Approximate values from a learned model (not calculations).

Task: estimate the ML-r²SCAN result for cubic InTcNbSc (space group F-43m).
Answer: bulk modulus K 151 GPa